Predictions of a model fitted to DFT for possibly hypothetical materials

ML-hybrid DFT (HSE06) run on ordered K0.6Rb0.4La2Ta2AlO10 [P2/c] finished: predicted band gap = 4.40 eV
ML-hybrid DFT (HSE06) run on PbTiSi2O8 [I-4m2] finished: predicted band gap = 3.06 eV